amorphous Fe69La31 oxide
functional: ML-DFT (r2SCAN)
remark: a learned potential made the glass
low-frequency dielectric constant: 18.5

non-crystalline Ti0.5Zr0.4Nb0.1O2.05
functional: ML-DFT (r2SCAN)
remark: a learned potential made the glass
low-frequency dielectric constant: 26.9

non-crystalline Al0.17Sb0.59Se0.24
functional: ML-DFT (r2SCAN)
remark: a learned potential made the glass
low-frequency dielectric constant: 28.4

non-crystalline Zr0.79W0.21O2.21
functional: ML-DFT (r2SCAN)
remark: a learned potential made the glass
low-frequency dielectric constant: 20.3

amorphous Al18Ge6Se76
functional: ML-DFT (r2SCAN)
remark: a learned potential made the glass
low-frequency dielectric constant: 8.8

44.1In$_2$O$_3$·35.3ZnO·17.6WO$_3$·2.9Ga$_2$O$_3$ glass
functional: ML-DFT (r2SCAN)
remark: a learned potential made the glass
low-frequency dielectric constant: 16.7

non-crystalline Na0.54Al0.29Hf0.17O1.04
functional: ML-DFT (r2SCAN)
remark: a learned potential made the glass
low-frequency dielectric constant: 9.4

non-crystalline Ge0.19As0.28Sb0.11Te0.42
functional: ML-DFT (r2SCAN)
remark: a learned potential made the glass
low-frequency dielectric constant: 25.6

non-crystalline Si0.69Ti0.31O2
functional: ML-DFT (r2SCAN)
remark: a learned potential made the glass
low-frequency dielectric constant: 6.24

non-crystalline As0.42Se0.3S0.28
functional: ML-DFT (r2SCAN)
remark: a learned potential made the glass
low-frequency dielectric constant: 10.0

non-crystalline Zn0.48Si0.42B0.1O1.47
functional: ML-DFT (r2SCAN)
remark: a learned potential made the glass
low-frequency dielectric constant: 7.34

non-crystalline Sn0.47Ga0.32Zn0.21O1.63
functional: ML-DFT (r2SCAN)
remark: a learned potential made the glass
low-frequency dielectric constant: 13.8

amorphous Ta80Ti11Al9 oxide
functional: ML-DFT (r2SCAN)
remark: a learned potential made the glass
low-frequency dielectric constant: 18.0

amorphous As35Sb6Te39Se20
functional: ML-DFT (r2SCAN)
remark: a learned potential made the glass
low-frequency dielectric constant: 22.6

non-crystalline hafnium aluminum silicon oxynitride (Al/(Hf+Al+Si) = 0.21, Si/(Hf+Al+Si) = 0.1, N/(N+O) = 0.14)
functional: ML-DFT (r2SCAN)
remark: a learned potential made the glass
low-frequency dielectric constant: 16.5

non-crystalline Si0.47P0.45Zr0.08O2.23
functional: ML-DFT (r2SCAN)
remark: a learned potential made the glass
low-frequency dielectric constant: 4.94